{"formula": "CuAuSiSe₃", "sg": "Cc, #9", "xc": "ML-r2SCAN + spin-orbit coupling", "linear-in-k valence-band spin-splitting parameter [eV Å]": 0.268}
{"formula": "Rb₃AsO₄", "sg": "Pnma, #62", "xc": "ML-r2SCAN + spin-orbit coupling", "linear-in-k valence-band spin-splitting parameter [eV Å]": 0.000}
{"formula": "C₅H₆N₂O₄", "sg": "P-1, #2", "xc": "ML-r2SCAN + spin-orbit coupling", "linear-in-k valence-band spin-splitting parameter [eV Å]": 0.000}
{"formula": "SrLaYBeCd₃Te₈", "sg": "P-1, #2", "xc": "ML-r2SCAN + spin-orbit coupling", "linear-in-k valence-band spin-splitting parameter [eV Å]": 0.000}
{"formula": "LuPtF7", "sg": "P21/c", "xc": "ML-r2SCAN + spin-orbit coupling", "linear-in-k valence-band spin-splitting parameter [eV Å]": 0.000}
{"formula": "H₁₇C₁₈BrO", "sg": "I-4, #82", "xc": "ML-r2SCAN + spin-orbit coupling", "linear-in-k valence-band spin-splitting parameter [eV Å]": 0.079}
{"formula": "Cs₃BeBr₅ (cesium beryllium bromide)", "sg": "I4/mcm, #140", "xc": "ML-r2SCAN + spin-orbit coupling", "linear-in-k valence-band spin-splitting parameter [eV Å]": 0.000}
{"formula": "Cs3BrF2", "sg": "Immm", "xc": "ML-r2SCAN + spin-orbit coupling", "linear-in-k valence-band spin-splitting parameter [eV Å]": 0.000}
{"formula": "Nd₄TeP₆S₂N₁₂", "sg": "P-1, #2", "xc": "ML-r2SCAN + spin-orbit coupling", "linear-in-k valence-band spin-splitting parameter [eV Å]": 0.000}
{"formula": "Ag2Se2O7", "sg": "P21/c", "xc": "ML-r2SCAN + spin-orbit coupling", "linear-in-k valence-band spin-splitting parameter [eV Å]": 0.000}
{"formula": "C8H7BrO2Ru", "sg": "P-1", "xc": "ML-r2SCAN + spin-orbit coupling", "linear-in-k valence-band spin-splitting parameter [eV Å]": 0.000}
{"formula": "CsKSn₂O₃ (cesium potassium tin oxide)", "sg": "R-3m, #166", "xc": "ML-r2SCAN + spin-orbit coupling", "linear-in-k valence-band spin-splitting parameter [eV Å]": 0.000}